crystal, symmetry, system, method, surface formation energy [J m-2]
Zr4FeC2, Cmcm, (010) surface, ML-r2SCAN, 2.0
(0 0 1)-oriented HfGe11Se24 surface, "P2, No. 3", -, ML-r2SCAN+rVV10, 0.2
BaW3O10, P21/c, (001) surface, ML-r2SCAN+U, 0.4
(0 1 1)-oriented Ir7As5Te2Se9 surface, "P1, No. 1", -, ML-r2SCAN, 1.0
(1 0 -1)-oriented Sc3TeS surface, "P21/m, No. 11", -, ML-r2SCAN, 0.7
(1 1 0)-oriented Si2BAs surface, "I-42d, No. 122", -, ML-r2SCAN+rVV10, 1.7
PtHf5Sn6S24, P-31m, (11-20) surface, ML-r2SCAN, 0.5
(2 1 0)-oriented Fe2Se3 surface, "Pbcn, No. 60", -, ML-r2SCAN+U, 0.3
(10-12)-oriented Ti10SiGe4C6 surface, "P63/mmc, No. 194", -, ML-r2SCAN, 2.1
(1 -1 0)-oriented Ba2Na2HfPd2S4O surface, "P1, No. 1", -, ML-r2SCAN, 0.5
(1 0 0)-oriented Hg2CuUO6 surface, "I4/m, No. 87", -, ML-r2SCAN, 0.6
Th3Te2, I4/mmm, (001) surface, ML-r2SCAN+rVV10, 0.6
(0 0 1)-oriented GeNbSe surface, "P4/nmm, No. 129", -, ML-LDA, 0.2
(2-1-11)-oriented Zn3Ge3W4O17 surface, "P3, No. 143", -, ML-r2SCAN, 0.8
(1 0 0)-oriented Ta4NbSi3 surface, "I4/mcm, No. 140", -, ML-r2SCAN, 2.7
(1 0 3)-oriented TaS2 surface, "I41/amd, No. 141", -, ML-r2SCAN, 0.3